Task: estimate the ML-r2SCAN result for a neutral vanadium-site vacancy in orthorhombic LiCuVO4 (V-rich).
Answer: formation energy 11.71 eV

Task: estimate the ML-r2SCAN result for a neutral Al vacancy in In3AlSi3 [Cmcm] (Al-rich).
Answer: formation energy 0.80 eV

Q: What does ML-r2SCAN give for the (110) surface plane of LuScRh2 [Fm-3m]?
A: The work function is 3.85 eV.

Task: estimate the ML-r²SCAN+rVV10 with HSE06 band edges result for Ta2Se/1L SnSe2 (remark: this method failed a lab check).
Answer: electron barrier 0.13 eV

Q: What does ML-r²SCAN with HSE06 band edges give for interstitial S in CsYZnS3 [Cmcm] (remark: further charges may be stable)?
A: The transition level above valence band (+1/0) is 0.61 eV.

Q: What does ML-r2SCAN give for Li4W3O8 [R3m] (remark: without LO-TO splitting)?
A: The highest zone-center phonon is 799 cm⁻¹.

Task: estimate the ML-HSE06 on a learned potential's paths result for diffusion of interstitial O in MgAlPO [Pca21] (path: the easiest).
Answer: migration barrier 0.90 eV

Task: estimate the ML-r2SCAN result for a neutral O vacancy in CaAl9ZrO15(BO3) [P63/m] (O-rich).
Answer: formation energy 6.83 eV